ML estimates for possibly hypothetical materials

CoGe2S4 in C2, no. 5 by ML-DFT-HSE06 => estimated band gap 2.01 eV
LiBi3O4I2 in Amm2 by ML-DFT-HSE06 => estimated band gap 2.68 eV